Estimates for ideal, clean interfaces

With ML-estimated r²SCAN+rVV10, we obtain for W(111) (Im3̄m) on top of hexagonal Na₃Sb(0001) (remark: this method failed a lab check: work of separation) a W_sep of 1.26 J m⁻².
With ML-estimated r²SCAN+rVV10, we obtain for cubic TbHg(111) on top of tetragonal MoB(001) a W_sep of 3.03 J m⁻².
With ML-estimated r²SCAN+rVV10, we obtain for cubic LaH₂(110) on top of tetragonal SrWO₄(001) (remark: this method failed a lab check: work of separation) a W_sep of 0.96 J m⁻².
Calculations on cubic LaZn(110) on top of cubic Cr(110) with ML-estimated r²SCAN+rVV10 yield a W_sep of 2.74 J m⁻².
Calculations on tetragonal MoO₂(101) on top of hexagonal ScAl₃C₃(0001) with ML-estimated r²SCAN+rVV10 (remark: this method failed a lab check: work of separation) yield a W_sep of 2.22 J m⁻².
With ML-estimated r²SCAN+rVV10, we obtain for Pnma SrRuO3(010) on I-42m Cu2CdGeSe4(001) (remark: this method failed a lab check: work of separation) a W_sep of 1.24 J m⁻².
Calculations on Sr(111) on a SrO(110) (rock salt structure) substrate with ML-estimated r²SCAN+rVV10 (remark: this method failed a lab check: a work of adhesion's change between two substrates) yield a W_sep of 1.12 J m⁻².
Calculations on cubic Ti₃AlN(100) on top of tetragonal In(110) with ML-estimated r²SCAN+rVV10 yield a W_sep of 1.91 J m⁻².
Calculations on Pm-3m SrHg(100) on Fd-3m LaPt2(111) with ML-estimated r²SCAN+rVV10 yield a W_sep of 1.95 J m⁻².
With ML-estimated r²SCAN+rVV10, we obtain for V(110) on a W-ended W₂B(001) (CuAl2 structure) substrate (remark: this method has passed no lab check, and failed one on pairs that react) a W_sep of 6.12 J m⁻².
Calculations on cubic CdS(110) on top of orthorhombic BiInO₃(010) with ML-estimated r²SCAN+rVV10 yield a W_sep of 1.2 J m⁻².
Calculations on Cmcm TiSi2(021) on P63mc BeO(10-10) with ML-estimated r²SCAN+rVV10 (remark: this method failed a lab check: work of separation) yield a W_sep of 0.52 J m⁻².